Calculated results with some random noise added

* wurtzite GaN, nearest-neighbor pair of a Sn_Ga substitution and substitutional beryllium on the gallium sublattice: approximate HSE06 binding energy (positive if they attract) (between neutral defects) 2.81 eV
* zinc-blende GaP, missing phosphorus atom beside a Te_P substitution: approximate HSE06 (remark: Te_P–v_P can rearrange into a lower defect; v_P can rearrange into a lower defect) binding energy for Te_P(+1) + v_P(-1) → Te_P–v_P(0) 0.72 eV
* c-BN, complex of Mg on the B site and Si in place of one B atom: approximate HSE06 pair binding energy (Mg_B(0) + Si_B(+1) → Mg_B–Si_B(+1)) 0.1 eV
* monoclinic ZrO2, Mg_Zr-Si_Zr complex: approximate HSE06 (remark: some electrons of Mg_Zr–Si_Zr(-3) may be the host's own) binding energy (positive if they attract) (Mg_Zr(-2) + Si_Zr(-1) → Mg_Zr–Si_Zr(-3)) 0.16 eV
* bixbyite In2O3, first-neighbour pair formed by the Mg-on-In substitution and Si at a site normally held by In: approximate HSE06 association energy for Mg_In(0) + Si_In(+1) → Mg_In–Si_In(+1) 0.87 eV
* In0.5Ga0.5As, with In and Ga in alternate (001) planes (the real alloy is mostly random), Be at a Ga site next to S on the As site: approximate HSE06 binding energy (positive if they attract) (Be_Ga(-1) + S_As(+1) → Be_Ga–S_As(0)) 0.91 eV
* 4H-SiC (P63mc), C at a site normally held by Si with an interstitial O atom as its nearest neighbour: approximate HSE06 (remark: C_Si–O_i(+3) can rearrange into a lower defect; the host may rearrange around C_Si–O_i(+3); C_Si–O_i can rearrange into a lower defect) binding energy at E_F = the valence band's top 2 eV
* monoclinic HfO2, Ba at a site normally held by Hf and the Cu_i defect side by side: approximate HSE06 binding energy (positive if they attract) (Fermi level at the conduction band's bottom) 0.04 eV
* β-Ga2O3 (C2/m), Hf substituting for Ga next to substitutional N on the O sublattice: approximate HSE06 binding energy (positive if they attract) (Hf_Ga(+1) + N_O(+1) → Hf_Ga–N_O(+2)) -0.74 eV
* silicon, complex of the B-on-Si substitution and interstitial Ni at nearest-neighbour separation: approximate HSE06 neutral complex dissociation energy 0.89 eV
* cubic Sc2O3 (Ia-3), one Al atom in place of a host Sc atom as a nearest neighbour of the Sc vacancy: approximate HSE06 complex binding energy with E_F at mid-gap -0.45 eV
* zinc-blende GaAs (F-43m), first-neighbour pair formed by substitutional Sn on the Ga site and the V_As defect: approximate HSE06 (remark: Sn_Ga–v_As(-1) can rearrange into a lower defect; Sn_Ga–v_As can rearrange into a lower defect; v_As can rearrange into a lower defect) binding energy (positive if they attract) (Sn_Ga(+1) + v_As(-1) + e⁻ → Sn_Ga–v_As(-1)) 1.54 eV
* hafnon, HfSiO4, 1NN complex of Ti on the Hf sublattice with an empty O lattice site: approximate HSE06 binding energy when E_F lies at the valence band's top 0.52 eV
* alpha-Al2O3 (R-3c), N_O substitutional defect directly beside the V_Al defect: approximate HSE06 (remark: N_O–v_Al can rearrange into a lower defect; v_Al can rearrange into a lower defect) binding energy (positive if they attract) (N_O(0) + v_Al(-1) → N_O–v_Al(-1)) 2.13 eV
* cuprite Cu2O, nearest-neighbour configuration of substitutional N on the O site and the N_O substitutional defect: approximate HSE06 complex binding energy with E_F at mid-gap -0.53 eV
* MgO (Fm-3m), complex of Sc on the Mg sublattice and one B atom in place of a host Mg atom at nearest-neighbour separation: approximate HSE06 binding energy, neutral complex from neutral partners 0.82 eV
* hexagonal La2O3, Hf_La-Y_La complex: approximate HSE06 binding energy (attraction positive) for Hf_La(+1) + Y_La(0) → Hf_La–Y_La(+1) 0.3 eV
* tetragonal SrTiO3 (I4/mcm), V_O vacancy beside a F atom occupying an O site: approximate HSE06 (remark: sensitive to the host's soft mode; the perfect host can distort, which the reference lacks) association energy for F_O(+1) + v_O(+2) → F_O–v_O(+3) -0.28 eV
* rhombohedral LaAlO3, F on O's site next to a vacancy of O: approximate HSE06 binding energy associated with F_O(+1) + v_O(0) → F_O–v_O(+1) -0.13 eV
* low quartz (SiO2), F_O-Mg_Si complex: approximate HSE06 binding energy when E_F lies at the conduction band's bottom -0.86 eV
* wurtzite ZnO, nearest-neighbor pair of a vacant O site and F at an O site: approximate HSE06 binding energy when E_F lies at the valence band's top -0.46 eV
* β-Si3N4, C on N's site next to interstitial H: approximate HSE06 fixed-charge binding energy (q = -2) -0.32 eV
* diamond (C), As on C's site next to interstitial C: approximate HSE06 binding energy (positive if they attract) (As_C(+1) + C_i(0) → As_C–C_i(+1)) 1.29 eV
* wurtzite AlN (P63mc), complex of substitutional zinc on the aluminum sublattice and an extra, interstitial hydrogen atom: approximate HSE06 Fermi-level-dependent binding energy at the conduction band's bottom -0.84 eV